Machine-learning estimates for possibly hypothetical materials (not first-principles results):

With ML-DFT-r2SCAN, we obtain for HfZr2PdCu2Al3 (Amm2) a solar absorptivity of the opaque material of 44.5 %.
Calculations on Al9 Mn3 Sr1 (C2/m, no. 12) with ML-DFT-r2SCAN yield a magnetization of 0.015 T.
With ML-r²SCAN and r²SCAN+rVV10, we obtain for B2Si2O5(OH)4 (P1) a max. polar LO freq. of 3762 cm⁻¹.
With ML-r²SCANh, we obtain for Au2 N1 Na4 Sb1 (Ccc2, no. 37) a predicted energy gap including spin-orbit interaction of 0.82 eV.